Surrogate-model predictions

α-quartz SiO2, single O interstitial as a nearest neighbour of Sc occupying one Si site; surrogate HSE06 (remark: shallow levels aren't counted); transition level above valence band (+2/+1) 0.44 eV